Learned estimates of DFT results for possibly hypothetical materials (not simulated directly).

Formula	Symmetry	Case	Functional	Result
tetragonal Ga2 Mo1 O6	P42/mnm	at 300 K	ML-r²SCAN	isotopically pure lattice thermal conductivity 5 W/(m K)
YSbS3	Pnma	at 300 K	ML-r²SCAN	isotopically pure lattice thermal conductivity 1.8 W/(m K)
rhombohedral Fe15 O24 Sc1	R-3	at 300 K	ML-r2SCAN+U	isotopically pure lattice thermal conductivity 9 W/(m K)
tetragonal Al2 Be1 Ge1 N4	I-42m	temperature: 300	ML-r²SCAN	mean lattice thermal conductivity with one isotope of each element at 300 K by the Boltzmann equation in r2SCAN 97 W/(m K)
monoclinic K2 Mg1 S3 Se1 Si1	Cm	-	ML-r²SCAN	mean lattice thermal conductivity with one isotope of each element at 300 K by the Boltzmann equation in r2SCAN 1.3 W/(m K)
InSiPO6	P-31c	temperature: 300	ML-r²SCAN	mean lattice thermal conductivity with one isotope of each element at 300 K by the Boltzmann equation in r2SCAN 21 W/(m K)
CaSiP2	Fdd2	at 300 K	ML-r²SCAN	isotopically pure lattice thermal conductivity 1.9 W/(m K)
cubic Be4 O7 W1	F-43m	-	ML-r²SCAN	mean lattice thermal conductivity with one isotope of each element at 300 K by the Boltzmann equation in r2SCAN 45 W/(m K)